Surrogate-model predictions

P4/mcc TaTe4(100) grown on Pm-3m RuAl(100); surrogate r²SCAN+rVV10; interface separation energy 3.4 J/m2
F-43m CdS(110) on I4/m Ba2CaWO6(112); surrogate r²SCAN+rVV10; interface separation energy 0.78 J/m2
Pm-3m BaMoO3(100) grown on Fm-3m TiN(100); surrogate r²SCAN+rVV10; interface separation energy 1.89 J/m2
P21/c MoO2(10-1) on R-3m NaRhO2(0001); surrogate r²SCAN+rVV10 (remark: this method failed a lab check: work of separation); interface separation energy 1.26 J/m2
Pm-3m ZrRh3(110) grown on Pm-3m Sc3InN(110); surrogate r²SCAN+rVV10; interface separation energy 3.94 J/m2
P4/mmm TiAlN2(110) [rock salt (100)] on P-62m TaN(11-20); surrogate r²SCAN+rVV10; interface separation energy 3.43 J/m2
Pm-3m ZrRu(110) grown on P4_2/mnm TiO2(101); surrogate r²SCAN+rVV10 (remark: this method failed a lab check: work of separation); interface separation energy 2.69 J/m2
Pm-3m ScPt3(100) grown on Pna2_1 ZnSiN2(010); surrogate r²SCAN+rVV10 (remark: this method failed a lab check: work of separation); interface separation energy 2.47 J/m2
Fm-3m Cu(100) on P4/mbm Mo3B2(110); surrogate r²SCAN+rVV10; interface separation energy 4.18 J/m2
Pbcn MgNb2O6(100) on Cmcm MgTi2O5(001); surrogate r²SCAN+rVV10; interface separation energy 1.69 J/m2
Fm-3m TbAs(100) grown on P6_3cm GdInO3(10-10); surrogate r²SCAN+rVV10 (remark: this method failed a lab check: work of separation); interface separation energy 1.05 J/m2
I4/mmm Pt2Si(100) grown on P6_3/mmc Ti2InN(0001); surrogate r²SCAN+rVV10; interface separation energy 4.65 J/m2